Estimates, from a fitted model

# ML-estimated thermal conductivity κ [W/(m K)]; ML-estimated shear modulus [gigapascals]; ML-estimated heat of formation [eV atom⁻¹]
Ba₄SBr₆, 0.72 13.6 -2.54
Mn₂Eu₂O₇, 4.05 94 -2.69
SmCu1.25As1.98P0.02, 11.1 43.4 -0.83
Cd₈Sn₃Ge, 22.6 19.3 -0.01
CaH₂Br₂O₇, 1.22 18.2 -0.83
VGeFe₂, 17.9 94 -0.25
Cu3NbS3.38Se0.62, 2.83 26.8 -0.69
Ti₂SnO₆, 10.4 109 -2.82